These calculated values have been blurred a little, so none is exact

Formula  Space group  Case  Method  Remark  Result
GaN  -  pair made of N-site C and N-site As  approximate HSE06  -  binding energy of the complex (positive means attraction) for As(N)[0] + C(N)[−] ⇌ (As(N)–C(N))[−] 0.47 eV
sinoite (Si2N2O)  -  Si vacancy  approximate HSE06  a lower state of v_Si(+1) may be missing; v_Si can rearrange into a lower defect  (+/0) defect level above the top of the valence band 1.55 eV
HfZrO4  Pc  N on O's site next to Ta on Hf's site, an ordered alloy  approximate HSE06  some electrons of N_O–Ta_Hf(-4) may be the host's own; some electrons of N_O–Ta_Hf(-5) may be the host's own; N_O–Ta_Hf(-5) may not be converged  (4−/5−) defect level above the top of the valence band 5.28 eV
beta-Ga2O3  -  pair made of Ga-site Si and Ga-site Fe  approximate HSE06  -  binding energy of the complex (positive means attraction) for Fermi energy at the conduction band edge 0.26 eV
4H-SiC  -  pair made of the Si vacancy and Si-site Mg  approximate HSE06  Mg_Si–v_Si(-1) can rearrange into a lower defect; the host may rearrange around Mg_Si–v_Si(-1); Mg_Si–v_Si(-2) can rearrange into a lower defect; Mg_Si–v_Si can rearrange into a lower defect  (−/2−) defect level below the bottom of the conduction band 1.45 eV
β-Si3N4  P63/m  C on N's site next to interstitial H  approximate HSE06  -  binding energy of the complex (positive means attraction) for C(N)[+] + H(i)[+] ⇌ (C(N)–H(i))[2+] -0.7 eV
rhombohedral AlLaO3  -  pair made of O-site N and Al-site Mg  approximate HSE06  -  binding energy of the complex (positive means attraction) for Mg(Al)[−] + N(O)[3+] ⇌ (Mg(Al)–N(O))[2+] 0.94 eV
HfO2  P21/c  Be migration by the interstitial mechanism, monoclinic, charge +2  approximate HSE06  -  ΔEm ([0 0 1] direction) 0.2 eV
alpha-quartz SiO2  P3221  pair made of Si-site C and Si-site Al  approximate HSE06  -  binding energy of the complex (positive means attraction) for Al(Si)[0] + C(Si)[+] ⇌ (Al(Si)–C(Si))[+] 0.76 eV
diamond cubic Si  Fd-3m  Bi on Si's site next to interstitial F  approximate HSE06  -  binding energy of the complex (positive means attraction) for Bi(Si)[+] + F(i)[+] ⇌ (Bi(Si)–F(i))[2+] -0.51 eV
c-BAs  -  pair made of As-site Si and B-site Be  approximate HSE06  -  binding energy of the complex (positive means attraction) for Be(B)[−] + Si(As)[−] + 2 h⁺ ⇌ (Be(B)–Si(As))[0] 0.02 eV
ZnTe  F-43m  Ge migration by the interstitial mechanism, zinc-blende, charge +2  approximate HSE06  -  migration barrier for 3D diffusion 1.21 eV